Machine-learning estimates, not calculations

compound  theory  work of separation [J/m²]
CaO<sub>2</sub>(001) on a Ca<sub>2</sub>Ta<sub>2</sub>O<sub>7</sub>(100) substrate  ML-estimated r2SCAN+rVV10  0.9
Pm-3m Cu3Au(100) on P4/mmm MnPd(001)  ML-estimated r2SCAN+rVV10  3.2